Neural-network predictions for possibly hypothetical materials.

We ran ML-r2SCAN+rVV10 with HSE06 band edges on the Pt2Si3(0001) (P63/mmc)/MgMoO4(010) (C2/m) interface (remark: this method failed a lab check) and found that its n-type Schottky barrier is 0.80 eV. When Fm-3m Pd(100) on Fm-3m NaI(100) is calculated with ML-r2SCAN+rVV10 with HSE06 band edges (remark: this method failed a lab check), the n-type Schottky barrier is 1.66 eV. We ran ML-r2SCAN+rVV10 with HSE06 band edges on Pm-3m Ba3SnO(111) on P-3m1 Mg3Nb6O11(0001) (remark: this method failed a lab check) and found that its n-type Schottky barrier is 0.52 eV. When the WN(0001) (P-6m2)/Sr2GeSe4(100) (Ama2) interface, fit 2 is calculated with ML-r2SCAN+rVV10 with HSE06 band edges (remark: this method failed a lab check), the n-type Schottky barrier is 0.71 eV. When the TaB(001) (Cmcm)/LiB3O5(210) (Pna21) interface is calculated with ML-r2SCAN+rVV10 with HSE06 band edges (remark: this method failed a lab check), the n-type Schottky barrier is 2.82 eV. We ran ML-r2SCAN+rVV10 with HSE06 band edges on the YH2(111) (Fm-3m)/NaRhO2(0001) (R-3m) interface, fit 2 (remark: this method failed a lab check) and found that its n-type Schottky barrier is 1.97 eV. When I41/amd YSi2(001) on Cmce LaOS(110) is calculated with ML-r2SCAN+rVV10 with HSE06 band edges (remark: this method failed a lab check), the n-type Schottky barrier is 1.88 eV. When I4/mmm In(101) on F-43m GaSb(110) is calculated with ML-r2SCAN+rVV10 with HSE06 band edges (remark: this method failed a lab check), the n-type Schottky barrier is 0.59 eV. When the Ti5Se4(100) (I4/m)/Ba3Nb2O8(01-12) (R-3m) interface, fit 2 is calculated with ML-r2SCAN+rVV10 with HSE06 band edges (remark: this method failed a lab check), the n-type Schottky barrier is 1.61 eV. When the NiSi(001) (Pnma)/CdS(11-20) (P63mc) interface, fit 2 is calculated with ML-r2SCAN+rVV10 with HSE06 band edges (remark: this method failed a lab check), the n-type Schottky barrier is 0.22 eV. We ran ML-r2SCAN+rVV10 with HSE06 band edges on the C(0001) (P63/mmc)/PbO(100) (Pbcm) interface, fit 2 (remark: this method failed a lab check) and found that its n-type Schottky barrier is 1.74 eV. When the Ti3Al(0001) (P63/mmc)/PdSe(110) (P42/mbc) interface is calculated with ML-r2SCAN+rVV10 with HSE06 band edges (remark: this method failed a lab check), the n-type Schottky barrier is 0.08 eV. When the TiSi(110) (Pnma)/BaZrO3(100) (Pm-3m) interface is calculated with ML-r2SCAN+rVV10 with HSE06 band edges (remark: this method failed a lab check), the n-type Schottky barrier is 1.07 eV. We ran ML-r2SCAN+rVV10 with HSE06 band edges on the AlTi4N3(0001) (P63/mmc)/LaSF(001) (P4/nmm) interface (remark: this method failed a lab check) and found that its n-type Schottky barrier is -0.34 eV. We ran ML-r2SCAN+rVV10 with HSE06 band edges on the LaMg2(110) (Fd-3m)/RbO(001) (Immm) interface (remark: this method failed a lab check) and found that its n-type Schottky barrier is 2.58 eV. We ran ML-r2SCAN+rVV10 with HSE06 band edges on the Zn(0001) (P63/mmc)/Al2O3(100) (C2/m) interface (remark: this method failed a lab check) and found that its n-type Schottky barrier is 2.43 eV. We ran ML-r2SCAN+rVV10 with HSE06 band edges on the Pt3Ge2(001) (Pnma)/GeO2(10-11) (P3121) interface (remark: this method failed a lab check) and found that its n-type Schottky barrier is 1.59 eV. When Pnma Co2Si(101) on F-43m BAs(111)B, fit 2 is calculated with ML-r2SCAN+rVV10 with HSE06 band edges (remark: this method failed a lab check), the n-type Schottky barrier is 1.36 eV. When Fm-3m Cu(100) on P312 SrGeTeO6(0001) is calculated with ML-r2SCAN+rVV10 with HSE06 band edges (remark: this method failed a lab check), the n-type Schottky barrier is 2.79 eV. When P-3m1 Ta2C(0001) on P21/m TiS3(001) is calculated with ML-r2SCAN+rVV10 with HSE06 band edges (remark: this method failed a lab check), the n-type Schottky barrier is 0.01 eV. We ran ML-r2SCAN+rVV10 with HSE06 band edges on the YGa2(10-11) (P6/mmm)/TlBr(110) (Pm-3m) interface (remark: this method failed a lab check) and found that its n-type Schottky barrier is -0.17 eV. When the MgAg(110) (Pm-3m)/CsO(011) (Immm) interface is calculated with ML-r2SCAN+rVV10 with HSE06 band edges (remark: this method failed a lab check), the n-type Schottky barrier is 2.49 eV. When the Ni2Si(100) (Pnma)/Sc2O2S(0001) (P63/mmc) interface is calculated with ML-r2SCAN+rVV10 with HSE06 band edges (remark: this method failed a lab check), the n-type Schottky barrier is 1.17 eV. We ran ML-r2SCAN+rVV10 with HSE06 band edges on the Fe(110) (Im-3m)/Bi2O2S(021) (Pnnm) interface (remark: this method failed a lab check) and found that its n-type Schottky barrier is -0.47 eV.